Estimated by a model fitted to DFT

formula  theory  remark  W_sep [J m⁻²]
platinum(001)/Sr-terminated strontium molybdate(IV) (001) interface  estimated r²SCAN+rVV10  this method has passed no lab check, and failed one on pairs that react  2.01
SrTl(111)/ThRh3(100) stack  estimated r²SCAN+rVV10  -  2.99
dysprosium oxytelluride (101)/titanium dioxide (110) [P42/mnm] stack  estimated r²SCAN+rVV10  -  1.26
Pd2Ge(11-21)/nickel(100) stack  estimated r²SCAN+rVV10  -  3.66